# Learned estimates of DFT results for known or invented materials (not first-principles results)

Within ML-r2SCAN+rVV10 with HSE06 band edges, a vacancy on the Cs sublattice (VCs) in monoclinic Hf3Cs4Se14 (C2/c, no. 15) (in the growth regime where the defect forms most readily) (remark: further charges may be stable) is found to have a formation energy with Fermi level in mid gap of 0.34 eV.